Estimates, from a fitted model

Columns: ML-estimated Youngs modulus [GPa]; ML-estimated Debye temperature Θ_D [K]; ML-estimated coefficient of thermal expansion [ppm/K]
Ca2Y5Pb3 | 65, 204, 14.4
Cs₂GaAg₃P₂O₉ | 48.3, 236, 16.3
RuC₂ | 415, 732, 4.9
Si₀.₉₅Y₀.₀₅O₂.₀₅₁H₀.₁₀₂ | 101, 581, 7.8
Ti₂V₂Ge₃N | 266, 506, 10.5
LaTaMo | 88, 185, 6.3
LiPdSb | 67, 246, 17.9
CoNb2C | 263, 428, 7.3
DyErH₆O₆ | 89, 403, 14.7
KInS₃O₈ | 32.2, 259, 23.9
Co5In2P | 172, 339, 13.3
TaNbSc₂O₈ | 209, 522, 5.2
TbRe₂SiN | 258, 330, 7.2
ZrNbCo₂Sb₂ | 190, 370, 8.7
Cd₃Rh | 94, 230, 16.8
HfC₀.₉₂₁₅N₀.₀₄₈₅ | 455, 564, 7.3
Er₀.₈Al₁.₂Si₂O₇ | 211, 638, 2.8
Ti₀.₇₈W₀.₂₂C | 504, 796, 7.6
Gd₀.₈Pr₀.₂Ni₅ [#191] | 174, 362, 11.1
LaSi4 | 121, 414, 11.0
Ta0.81Ge7.19O0.02 | 133, 326, 11.6
Cd₂Zr₃ | 106, 261, 11.3
Ca₀.₉₄Sr₀.₀₆Nb₂O₆ | 158, 477, 9.0
Zn₃Hf₂S₇ | 69, 268, 10.2
MnLuAsO [#129] | 104, 270, 12.6
La₆MoO₁₂ | 143, 380, 9.9
Fe0.54Ir0.46 | 294, 356, 8.2
Ta0.297Mo0.033Fe0.45Al0.22 | 294, 431, 8.1
Fe₀.₈Ge₀.₂ | 168, 379, 12.5
In₂Si₃O₉ | 149, 513, 5.1
CrTaMn2Pt | 240, 341, 10.2
MnSi0.92Ge0.08 | 265, 639, 12.3